# Values estimated by a neural network for possibly hypothetical materials (not simulated directly)

When Lu₃CoO₆ in Cmc2₁, #36 is calculated with ML-r²SCAN+U, the m*_DOS,h is 5.7 m0.

When Sm₂ZnGa₃ in Fmmm, #69 is calculated with ML-DFT-r2SCAN, the Im ε_inter at ħω = 0.75 eV is 19.3.

We ran ML-r²SCAN+rVV10 on CaAg₂S₂ in I4₁/amd, #141 and found that its bulk modulus under hydrostatic loading is 49 GPa.

We ran ML-DFT-r2SCAN on KSr₃Hf₃Cu₃Ge₂Au₃ in P-62m, #189 and found that its wavelength of the reflectance dip is 502 nm.

We ran ML-DFT-r2SCAN on Ir₂GeTe in Pmc2₁, #26 and found that its bare conduction-electron plasma energy Ep is 3.06 eV.

We ran ML-DFT-r2SCAN on Hf₃Ni₂Rh in Cmmm, #65 and found that its mass density is 12.8 g/cm³.

We ran ML-r²SCAN with HSE06 band edges on the interface between Ni₃Ge and 4H-SiC(000-1) (remark: this method failed a lab check) and found that its Schottky barrier height for holes is 2.01 eV.

When ordered MgSiSb₀.₅P₁.₅ in C2, #5 is calculated with ML-r²SCAN+rVV10 and r²SCAN, the piezoelectric stress coefficient e33 maximized over crystal orientation is 0.20 C/m2.

We ran ML-DFT-r2SCAN on V₂Cr₄Zn₃C₃ in C2/c, #15 and found that its binding energy per atom relative to free atoms (SOC included) is 4.42 eV atom⁻¹.

When ordered NaMg₀.₅Zn₀.₅TeH₃ in P1, #1 is calculated with ML-r²SCAN+rVV10, the band-gap shift per unit pressure is 89 meV/GPa.

We ran ML-r²SCAN+rVV10 on Ba₂Ca₄Sc₂S₂O₇ in Pm, #6 (at 300 K) and found that its heat-carrier mean free path (median) is 12.5 nm.

We ran ML-DFT-r2SCAN on Zn₂CoSn₆Ir₄Rh₃ in Pnma, #62 and found that its minimum principal-axis bare plasma energy ħω_p,min is 2.13 eV.

We ran ML-DFT-r2SCAN on LaCo₂Ga₃ in Cmcm, #63 and found that its Poisson's ratio (μ) is 0.266.

We ran ML-DFT-r2SCAN on CeHf₄Sn₃SbPd in Immm, #71 and found that its DOS at the Fermi level is 0.540 per eV per atom.

When TiOsIrRu in Pmmm, #47 is calculated with ML-DFT-r2SCAN, the Im ε_inter at ħω = 1.5 eV is 25.5.

When Ca4Al3Fe2Ge6Pd3Au3 in P4/mmm is calculated with ML-DFT-r2SCAN, the Im ε_inter at ħω = 1 eV is 33.5.